Machine-learning estimates, not calculations

{"compound": "cubic diamond (carbon)", "system": "Co–Si defect pair (Co_{i}–Si_{C})", "method": "ML-predicted HSE06 hybrid DFT", "remark": "shallow levels aren't counted", "(+/0) thermodynamic transition level above the valence band edge [eV]": 3.83}
{"compound": "ZnO (zinc(II) oxide)", "system": "Ti hopping between interstitial positions, charge state +4", "method": "ML-r2SCAN meta-GGA", "migration barrier [eV]": 1.46}